C10H13ClN2O3Cd in P2_1
functional: ML-r2SCAN+rVV10
effective mass of electrons: 5.7 m0

Ag5Cr3Gd2S10 in Cmmm
functional: ML-r2SCAN
effective mass of electrons: 2.01 m0

Pd2MgRb2O6 in C2/m
functional: ML-r2SCAN
effective mass of electrons: 2.09 m0

Te3As4S3 in P-1, carriers: electrons
functional: ML-HSE06 with spin-orbit coupling where it matters, over all directions
effective mass of electrons: 0.36 m0

Al2GeTe4 in I-4
functional: ML-r2SCAN+rVV10
effective mass of electrons: 0.47 m0

Sr2Li16Cr2GeO15 in P63
functional: ML-r2SCAN
effective mass of electrons: 10.1 m0

PaSr2N3 in C2/m
functional: ML-r2SCAN+rVV10
effective mass of electrons: 0.67 m0

Mg2SeBr2 in R-3m
functional: ML-r2SCAN+rVV10
effective mass of electrons: 0.44 m0

C28H20N2 in P-1
functional: ML-r2SCAN+rVV10
effective mass of electrons: 4.0 m0

YSr2SbO6 in Fm-3m
functional: ML-r2SCAN
effective mass of electrons: 0.40 m0

C6H8HgN10S2 in P2_1/c
functional: ML-r2SCAN+rVV10
effective mass of electrons: 4.0 m0

MnAgLiCl4 in Imma
functional: ML-r2SCAN+U
effective mass of electrons: 0.47 m0

ordered AlIn0.5Ga0.5BN3 in Cm
functional: ML-r2SCAN
effective mass of electrons: 0.36 m0

C15H12FCl3O in P21
functional: ML-r2SCAN+rVV10
effective mass of electrons: 6.4 m0

YSb2Mo3O14 in Pc
functional: ML-HSE06 with spin-orbit coupling where it matters, over all directions
effective mass of electrons: 3.8 m0

Sr3Cs4F10 in I4/mmm
functional: ML-r2SCAN
effective mass of electrons: 0.50 m0